Machine-learning estimates for real and hypothetical materials:

Q: What does ML-r2SCAN+rVV10 give for Ag₂Ba₂NAs [No. 187]?
A: The hole effective mass mh* in the (001) plane is 0.207 mₑ.

Task: estimate the ML-r2SCAN result for Cu₂Pr₂O₅ [No. 115].
Answer: hole effective mass mh* in the (001) plane 2.55 mₑ

Q: What does ML-r2SCAN give for MnAgSbS₃ [No. 95]?
A: The hole effective mass mh* in the (001) plane is 1.83 mₑ.

Q: What does ML-r2SCAN+rVV10 give for CdRb₄Sb₂ [No. 166]?
A: The hole effective mass mh* in the (001) plane is 2.82 mₑ.

Task: estimate the ML-r2SCAN+rVV10 result for P-aurous bromide.
Answer: hole effective mass mh* in the (001) plane 0.73 mₑ

Task: estimate the ML-r2SCAN result for Ge7Br2F12 [P-6].
Answer: hole effective mass mh* in the (001) plane 6.4 mₑ

Task: estimate the ML-r2SCAN result for Hf₂Lu₂O₅S₂ [No. 139].
Answer: hole effective mass mh* in the (001) plane 0.53 mₑ

Task: estimate the ML-r2SCAN result for Na₂RbPO₄ [No. 121].
Answer: hole effective mass mh* in the (001) plane 6.5 mₑ